# Estimates from a network trained on simulations for known or invented materials (not calculations)

ML-r²SCAN predicts that thallium in tungsten at 450 K has a grain-boundary segregation free energy ΔG_seg of -1.90 eV. ML-r²SCAN predicts that tungsten in aluminum at 900 K has a grain-boundary segregation free energy ΔG_seg of -0.34 eV. ML-r²SCAN predicts that potassium in nickel at 400 K has a grain-boundary segregation free energy ΔG_seg of -2.03 eV. ML-r²SCAN predicts that zirconium in ruthenium at 500 K has a grain-boundary segregation free energy ΔG_seg of -0.66 eV. ML-r²SCAN predicts that La in Ir at 600 K has a grain-boundary segregation free energy ΔG_seg of -2.20 eV. ML-r²SCAN predicts that chromium in molybdenum at 750 K has a grain-boundary segregation free energy ΔG_seg of -0.38 eV. ML-r²SCAN predicts that Fe in Al at 700 K has a grain-boundary segregation free energy ΔG_seg of -0.35 eV. ML-r²SCAN predicts that yttrium in aluminum at 900 K has a grain-boundary segregation free energy ΔG_seg of -0.90 eV. ML-r²SCAN predicts that Ru in Al at 650 K has a grain-boundary segregation free energy ΔG_seg of -0.48 eV. ML-r²SCAN predicts that gold in nickel at 450 K has a grain-boundary segregation free energy ΔG_seg of -0.62 eV. ML-r²SCAN gives fluorine in tantalum at 600 K a grain-boundary segregation free energy ΔG_seg of -1.43 eV. ML-r²SCAN predicts that nitrogen in platinum at 750 K has a grain-boundary segregation free energy ΔG_seg of -0.34 eV. ML-r²SCAN predicts that iodine in tantalum at 800 K has a grain-boundary segregation free energy ΔG_seg of -1.21 eV. ML-r²SCAN gives Y in Mo at 500 K a grain-boundary segregation free energy ΔG_seg of -1.45 eV. ML-r²SCAN predicts that molybdenum in nickel at 800 K has a grain-boundary segregation free energy ΔG_seg of -0.28 eV. ML-r²SCAN gives germanium in palladium at 550 K a grain-boundary segregation free energy ΔG_seg of -0.61 eV. ML-r²SCAN gives O in Pt at 750 K a grain-boundary segregation free energy ΔG_seg of -0.48 eV. ML-r²SCAN gives arsenic in rhodium at 900 K a grain-boundary segregation free energy ΔG_seg of -0.83 eV. ML-r²SCAN predicts that iodine in nickel at 400 K has a grain-boundary segregation free energy ΔG_seg of -1.35 eV. ML-r²SCAN predicts that cadmium in molybdenum at 650 K has a grain-boundary segregation free energy ΔG_seg of -1.00 eV. ML-r²SCAN predicts that technetium in copper at 400 K has a grain-boundary segregation free energy ΔG_seg of -0.31 eV. ML-r²SCAN gives zinc in silver at 900 K a grain-boundary segregation free energy ΔG_seg of -0.15 eV. ML-r²SCAN predicts that iridium in nickel at 750 K has a grain-boundary segregation free energy ΔG_seg of -0.21 eV. ML-r²SCAN predicts that niobium in iridium at 800 K has a grain-boundary segregation free energy ΔG_seg of -0.32 eV.